# Output of a DFT surrogate for real and hypothetical materials (not first-principles results)

ML-r²SCAN run on ordered MnCd₀.₅Zn₀.₅ (No. 225) finished: mean sound speed = 2.4 km/s
ML-r²SCAN run on Pd₃Ni₁₂ZnBa₄ (No. 8) finished: mean sound speed = 2.3 km/s
ML-r2SCAN+U run on CaP₄O₈ (No. 8) finished: mean sound speed = 2.9 km/s
ML-r²SCAN run on RhCu7Al6 (R3m) finished: mean sound speed = 3.3 km/s
ML-r²SCAN run on Y₂₄Al₆NiGe₃Pd₂ (No. 6) finished: mean sound speed = 2.8 km/s
ML-r²SCAN run on Ir₃Cu₂NbCa₂ (No. 6) finished: mean sound speed = 2.4 km/s
ML-r²SCAN run on Ba₃CaTe₃Pd₃F₁₂ (No. 123) finished: mean sound speed = 2.3 km/s
ML-r2SCAN+rVV10 run on Ga₃AsSi (No. 11) finished: mean sound speed = 2.9 km/s
ML-r2SCAN+U run on V₂ZnMgO₆ (No. 8) finished: mean sound speed = 3.3 km/s
ML-r2SCAN+rVV10 run on Sr8Sc3Bi8 (R-3m) finished: mean sound speed = 1.9 km/s
ML-r²SCAN run on Ti3AgN2 (P63/mmc) finished: mean sound speed = 4.3 km/s
ML-r²SCAN run on W₂In₂LaAcO₁₂ (No. 163) finished: mean sound speed = 2.9 km/s
ML-r²SCAN run on AlZn₃Tb₄ (No. 229) finished: mean sound speed = 2.5 km/s
ML-r²SCAN run on Ba2InAl3 (Cm) finished: mean sound speed = 2.8 km/s
ML-r²SCAN run on aluminum orthotantalate (No. 30) finished: mean sound speed = 4.1 km/s
ML-r²SCAN run on Cu₄Cr (No. 139) finished: mean sound speed = 3.0 km/s
ML-r²SCAN run on Bi₄IrPt₃Ca₂ (No. 115) finished: mean sound speed = 1.18 km/s
ML-r²SCAN run on PbNiZn₂Se₄S₂ (No. 4) finished: mean sound speed = 2.1 km/s
ML-r²SCAN run on Sc₄Ba₄O₁₁ (No. 6) finished: mean sound speed = 3.7 km/s
ML-r²SCAN run on Rh₂PtFeTa₂ (No. 122) finished: mean sound speed = 2.7 km/s
ML-r²SCAN run on Hf3GeC2 (P63/mmc) finished: mean sound speed = 3.7 km/s
ML-r²SCAN run on InTiRu₂ (No. 225) finished: mean sound speed = 3.2 km/s
ML-r²SCAN run on Y7GaGeTe5 (P63/m) finished: mean sound speed = 2.8 km/s
ML-r2SCAN+rVV10 run on Sb₅BiTe₄ (No. 139) finished: mean sound speed = 2.0 km/s
ML-r²SCAN run on GaNi₂B (No. 63) finished: mean sound speed = 3.6 km/s
ML-r2SCAN+rVV10 run on Ho4AsSe2 (R-3m) finished: mean sound speed = 2.5 km/s
ML-r²SCAN run on Hf2BaPt (Amm2) finished: mean sound speed = 1.8 km/s
ML-r²SCAN run on InZnGa₂ (No. 38) finished: mean sound speed = 1.7 km/s
ML-r²SCAN run on Sn₂Sr₅S (No. 134) finished: mean sound speed = 2.6 km/s
ML-r²SCAN run on AgW₃La₄ (No. 25) finished: mean sound speed = 1.8 km/s
ML-r²SCAN run on Cr3InC (Pm-3m) finished: mean sound speed = 4.3 km/s
ML-r2SCAN+U run on BaFe(AsO4)(OH) (P212121) finished: mean sound speed = 2.9 km/s